Machine-learning estimates, not calculations

With surrogate r2SCAN+rVV10, we obtain for lithium bromide (100) [Fm-3m] covered by Zr3Ge (100) [P42/n] (remark: this method failed a lab check: work of separation) an interfacial work of separation of 0.82 J m-2.

Calculations on niobium digermanide (0001) [P6222] covered by tantalum disilicide (0001) [P6422] with surrogate r2SCAN+rVV10 yield an interfacial work of separation of 4.8 J m-2.

With surrogate r2SCAN+rVV10, we obtain for BaAgSb (10-10) [P63/mmc] covered by GeAsSe (001) [Pnna] an interfacial work of separation of 0.57 J m-2.

Calculations on tricalcium tungstate (010) [P21/c] covered by VIr3 (110) [Pm-3m] with surrogate r2SCAN+rVV10 (remark: this method failed a lab check: work of separation) yield an interfacial work of separation of 2.56 J m-2.

With surrogate r2SCAN+rVV10, we obtain for Pnma Cr3C(001) on Pnma ZrPtGe(001) an interfacial work of separation of 4.56 J m-2.

With surrogate r2SCAN+rVV10, we obtain for zinc tin phosphide (100) [I-42d] covered by CuAu (001) [P4/mmm] (remark: this method failed a lab check: work of separation) an interfacial work of separation of 2.12 J m-2.

Calculations on NdHg (111) [Pm-3m] covered by ErMg (111) [Pm-3m] with surrogate r2SCAN+rVV10 yield an interfacial work of separation of 2.5 J m-2.

Calculations on germanium dioxide (100) [P42/mnm] covered by holmium arsenide (100) [Fm-3m] with surrogate r2SCAN+rVV10 (remark: this method failed a lab check: work of separation) yield an interfacial work of separation of 0.88 J m-2.

With surrogate r2SCAN+rVV10, we obtain for RbO (011) [Immm] covered by platinum monogermanide (101) [Pnma] (remark: this method failed a lab check: work of separation) an interfacial work of separation of 0.57 J m-2.

Calculations on holmium arsenide (100) [Fm-3m] covered by ZrW2 (100) [Fd-3m] with surrogate r2SCAN+rVV10 yield an interfacial work of separation of 2.46 J m-2.

Calculations on cadmium telluride (111)B [F-43m] covered by barium chloride (001) [Pnma] with surrogate r2SCAN+rVV10 yield an interfacial work of separation of 0.53 J m-2.

With surrogate r2SCAN+rVV10, we obtain for InGaN2 (110) [Pmc21] [wurtzite (10-10)] covered by AuSn (10-10) [P63/mmc] (remark: this method failed a lab check: work of separation) an interfacial work of separation of 1.57 J m-2.

Calculations on Co2MnSi (111) [Fm-3m] covered by Nb4AlC3 (0001) [P63/mmc] with surrogate r2SCAN+rVV10 yield an interfacial work of separation of 4.84 J m-2.

Calculations on ErMg (111) [Pm-3m] covered by tantalum (111) [Im-3m] with surrogate r2SCAN+rVV10 yield an interfacial work of separation of 3.18 J m-2.

With surrogate r2SCAN+rVV10, we obtain for Pm-3m SrMg(100) on P63/mmc SrCuAs(10-10) (remark: this method failed a lab check: work of separation) an interfacial work of separation of 1.37 J m-2.

With surrogate r2SCAN+rVV10, we obtain for gallium fluoride (10-14) [R-3c] covered by FeCo (110) [Pm-3m] (remark: this method failed a lab check: work of separation) an interfacial work of separation of 1.37 J m-2.

Calculations on hafnium dihydride (101) [I4/mmm] covered by TiAlN2 (001) [P4/mmm] [rock salt (100)] with surrogate r2SCAN+rVV10 yield an interfacial work of separation of 2.36 J m-2.

Calculations on ZrMo2 (111) [Fd-3m] covered by Nb4AlC3 (0001) [P63/mmc] with surrogate r2SCAN+rVV10 yield an interfacial work of separation of 5.61 J m-2.

Calculations on Pm-3m TiRu(111) on Cmcm NiB(110) with surrogate r2SCAN+rVV10 yield an interfacial work of separation of 4.82 J m-2.

Calculations on cobalt chromite (111) [Fd-3m] covered by titanium silicon carbide (0001) [P63/mmc] with surrogate r2SCAN+rVV10 (remark: this method failed a lab check: work of separation) yield an interfacial work of separation of 3.37 J m-2.

With surrogate r2SCAN+rVV10, we obtain for Ir(111) on ZrSi(111) (FeB structure) (remark: this method has passed no lab check, and failed one on pairs that react) an interfacial work of separation of 4.26 J m-2.

Calculations on ruthenium dioxide (100) [P42/mnm] covered by BaAg2 (112) [Imma] with surrogate r2SCAN+rVV10 yield an interfacial work of separation of 2.35 J m-2.

Calculations on ScNiSb (110) [F-43m] covered by cobalt (0001) [P63/mmc] with surrogate r2SCAN+rVV10 (remark: this method failed a lab check: work of separation) yield an interfacial work of separation of 2.91 J m-2.

Calculations on the niobium (110)–wurtzite-type gallium nitride (11−20) interface with surrogate r2SCAN+rVV10 (remark: this method failed its lab check) yield an interfacial work of separation of 3.01 J m-2.

With surrogate r2SCAN+rVV10, we obtain for hafnium triselenide (10-1) [P21/m] covered by cadmium sulfide (110) [F-43m] an interfacial work of separation of 0.38 J m-2.

Calculations on the yttrium (0001)–rutile-type tin dioxide (100) interface with surrogate r2SCAN+rVV10 (remark: this method failed a lab check: a work of adhesion's change between two substrates) yield an interfacial work of separation of 5.9 J m-2.

With surrogate r2SCAN+rVV10, we obtain for tin monoxide (001) [P4/nmm] covered by cobalt disilicide (111) [Fm-3m] (remark: this method failed a lab check: work of separation) an interfacial work of separation of 0.64 J m-2.

Calculations on Cd(0001) on LaPO4(001) (monazite structure) with surrogate r2SCAN+rVV10 (remark: this method failed a lab check: a work of adhesion's change between two substrates) yield an interfacial work of separation of 0.43 J m-2.

With surrogate r2SCAN+rVV10, we obtain for Mo3B2 (201) [P4/mbm] covered by Nb3Si2 (110) [P4/mbm] an interfacial work of separation of 4.66 J m-2.

Calculations on zinc selenide (111)B [F-43m] covered by cesium tellurium bromide (111) [Fm-3m] with surrogate r2SCAN+rVV10 yield an interfacial work of separation of 0.41 J m-2.

With surrogate r2SCAN+rVV10, we obtain for yttrium disilicide (001) [I41/amd] covered by Pd3B (001) [Pnma] an interfacial work of separation of 3.2 J m-2.

With surrogate r2SCAN+rVV10, we obtain for P-4m2 AlGaAs2(112) [zincblende (110)] on P-3m1 MgBr2(0001) an interfacial work of separation of 0.17 J m-2.